These calculated values have been blurred a little, so none is exact.

The table lists the approximate DFT (r2SCAN) E(impurity at interface) − E(impurity in bulk Ge) for the Ge/Si0.25Ge0.75(001) heterojunction with an interfacial Ge or Si atom replaced by Sn (1.59 × 10¹⁴ atoms per square centimeter) (remark: the alloy is an ordered stand-in) as -0.02 eV.
For F_{O}–F_{O} in bixbyite scandium oxide, approximate DFT (r2SCAN) gives the ΔE relative to the closest pair (lowest found, q = +2, d = 3.64 Å) as 0.07 eV.
With approximate hybrid DFT (HSE06), the binding energy of the complex (EF = Ev + Eg/2, positive if bound) for C_{Ge}–As_{Ge} in germanium-I is about -1.0 eV.
The approximate r2SCAN+rVV10 with HSE06 band edges value of the conduction band lineup (film measured from the substrate) for a P4_2/nmc ZrO2 (001)/P4_2/mcm AgTaF6 (001) heterostructure is about 0.6 eV.
Note on interstitial H next to interstitial H in cubic Y2O3 (Ia-3): metastable charge-state transition level (0/-) referenced to the VBM with approximate DFT (r2SCAN) is 4.81 eV.
When Hf_{Al}–F_{O} in α-alumina is treated with approximate hybrid DFT (HSE06), the binding energy of the complex (neutral defects, positive if bound) is 2.04 eV.
System: C_{O} in monoclinic zirconia (#14) (remark: the host may rearrange around C_O(+4)); functional: approximate DFT (r2SCAN); charge-state transition level (4+/3+) referenced to the VBM: 1.60 eV.
Within the approximate hybrid DFT (HSE06) approximation, the binding energy of the complex ((Sn_{Ga}–H_{i})^{×} from Sn_{Ga}^{•} + H_{i}′, positive if bound) for H_{i}–Sn_{Ga} in wurtzite gallium nitride (#186) takes the value about 1.3 eV.
Result for Si_{Hf}–Si_{Hf} in m-hafnium oxide (remark: some electrons of Si_Hf–Si_Hf(-4) may be the host's own; Si_Hf–Si_Hf(-4) may not be converged), approximate hybrid DFT (HSE06) level, metastable charge-state transition level (3-/4-) under the CBM: about 0.5 eV.
The short answer is that the approximate DFT (r2SCAN) substitutional impurity energy on the nitrogen site in the second atomic plane of GaN, referenced to the principal interface site for Te_N at the Al0.25Ga0.75N/GaN(0001) interface (2.85 × 10¹⁴ atoms per square centimeter) is about 0.06 eV.
The approximate r2SCAN+rVV10 with HSE06 band edges prediction for the conduction band lineup (top layer measured from the bottom layer) of Mg(OH)2 on PbFI is about 3.04 eV.
Q: What is the approximate DFT (r2SCAN) band offset shift (Al0.25Ga0.75N − GaN) for Sc in place of Al or Ga at the interface of Al0.25Ga0.75N on GaN(0001) (2.85×10¹⁴ per cm²)? A: 0.0 eV.
The short answer is that the approximate DFT (r2SCAN) E(solute at interface) − E(solute in bulk GaAs) for the GaAs/Ge(001) heterojunction with Li incorporated interstitially at the interface (0.78 × 10¹⁴ atoms per square centimeter) is -0.2 eV.
If approximate DFT (r2SCAN) is used for the largely disordered Ni3Zr/amorphous ZrO2 interface, with 2 interfacial O atoms per nm² (remark: a learned potential made the glass), the resulting unrelaxed work of adhesion is about 3.8 J m-2.
Approximate DFT (r2SCAN) maximum saddle-point energy of jumps in which the solute moves for vacancy-mediated Ti diffusion on the Zr sublattice in rock-salt zirconium nitride (remark: The lowest form has the vacancy as far from the guest as the definition allows, so they may repel, and be kept together only by the definition): about 3.46 eV.
Question: For Y_{Zr}–Ti_{Hf} in HfZrO4 (HZO) (#7, ordered alloy), what is the charge-state transition level (2-/3-) referenced to the VBM in approximate PBE0? Answer: 6.00 eV.
